A N-for-S substitution (NS) in Ga2S3 in Cc was studied in ML-DFT-HSE06 (remark: further charges may be stable), where its acceptor ionization energy (0/-) equals 0.6 eV.

Within ML-r2SCAN+D4, the (11-20) surface of Mg3BeS4 in R3m is found to have a surface energy σ of 0.6 J/m^2.

MgAl3Ga4AgTe12 in P-1 was studied in ML-r2SCAN and r2SCAN+rVV10, where its static dielectric constant κ equals 11.

Within ML-r2SCAN+rVV10, Co0.38La0.21Si0.08H0.33 glass (density 1.727 g/cm³) (remark: a learned potential made the glass) is found to have an energy of formation of -0.3 eV per atom.

La2NbTeRu2 in P4/nmm was studied in ML-DFT-r2SCAN, where its predicted bandgap energy equals 0.0 eV.

Within ML-r2SCAN+rVV10, Mg3MnBi6TeSe12 in P-3m1 is found to have a G of 24 GPa.

Within ML-DFT-r2SCAN, crystalline WMgN2 on amorphous ZrO2 with 4.5 O/nm² between them (remark: a learned potential made the glass; this method failed a lab check) is found to have a WF_eff of 4.1 eV.

Within ML-DFT-HSE06, Sb2OS2 in Pnma is found to have a high-frequency dielectric constant ε∞ of 10.

Within ML-r2SCAN+U, Na3Ni2O4 in Cmcm is found to have a G of 41 GPa.

Within ML-DFT-r2SCAN, Ag3BiF7 in Cm is found to have a formation energy of -1.7 eV per atom.

Within ML-DFT-r2SCAN, CsCa4Nb5WO20 in P-1 is found to have a κL (avg., isotopically pure, 300 K, r2SCAN-BTE) of 2.4 W/(m K).

Within ML-DFT-r2SCAN, the Y3Au2In (001) surface in P4/mmm is found to have a work function φ of 4.0 eV.

Within ML-r2SCAN with HSE06's shift, amorphous Zr31Ta25La23Al21 oxide (remark: a learned potential made the glass; this method failed a lab check) is found to have a predicted Tauc band gap of 5.1 eV.

the interface between Ta3W and a-HfO2 was studied in ML-DFT-r2SCAN (remark: a learned potential made the glass), where its work of adhesion Wad for rigid separation equals 3.4 J/m^2.

Within ML-DFT-r2SCAN, OsPt on amorphous HfO2 with 2 O/nm² between them (remark: a learned potential made the glass; this method failed a lab check) is found to have a WF_eff of 5.1 eV.

the Sr6ZnN (110) surface in C2/m was studied in ML-DFT-r2SCAN, where its surface energy σ equals 0.4 J/m^2.

Within ML-DFT-r2SCAN, the Ba2Ag5 (112) surface in Ibam is found to have a work function φ of 2.7 eV.

ScCo2Ge7Rh4 in R3m was studied in ML-DFT-r2SCAN, where its G equals 57 GPa.

Within ML-DFT-r2SCAN, the PdAuGa2 (111) surface in P4/mmm is found to have a DFT-r2SCAN adsorption energy of atomic hydrogen of 0.1 eV.

Ni15RhZn4 in P4/mmm was studied in ML-DFT-r2SCAN, where its formation energy equals -0.1 eV per atom.

Within ML-DFT-r2SCAN, Ca3Sb2O6 in P-1 is found to have a B0 of 47 GPa.

Within ML-r2SCAN+rVV10, amorphous Ge48Si21Se31 (remark: a learned potential made the glass) is found to have a density (d) of 4.4 g/cm^3.

Within ML-DFT-r2SCAN, KLiLa2Ti4O12 in R3 is found to have a mh* of 3.0 m₀.

Within ML-r2SCAN with HSE06 band edges, an In vacancy (VIn) in In3AgSnSe7 in P6_3 (in the growth environment that most promotes this defect) (remark: further charges may be stable) is found to have a ΔHf (EF = E_VBM + Eg/2) of 1.7 eV.

MgAl15Hf7AsO40 in Pm was studied in ML-DFT-r2SCAN, where its predicted bandgap energy equals 4.2 eV.

C in Co at 550 K was studied in ML-DFT-r2SCAN, where its free energy change per solute atom on segregation from the bulk to grain boundaries equals -0.7 eV.

InV on amorphous SiO2 was studied in ML-DFT-r2SCAN (remark: a learned potential made the glass), where its work of adhesion Wad for rigid separation equals 0.1 J/m^2.

Within ML-DFT-r2SCAN, Y3Ga3Ca in C2/m is found to have a predicted bandgap energy of 0.0 eV.

A H interstitial defect (H_i) in scheelite-type RbIO4 was studied in ML-r2SCAN with HSE06 band edges (remark: further charges may be stable), where its acceptor ionization energy (0/-) equals 3.0 eV.

Within ML-r2SCAN+rVV10, amorphous Te53As47 oxide (remark: a learned potential made the glass) is found to have a Young modulus of 48 GPa.

Y8Sc7Ga in P-6m2 was studied in ML-DFT-r2SCAN, where its predicted bandgap energy equals 0.0 eV.

Within ML-r2SCAN+rVV10, Bi0.48Zr0.28Ti0.24O1.76 glass (remark: a learned potential made the glass) is found to have a Young modulus of 78 GPa.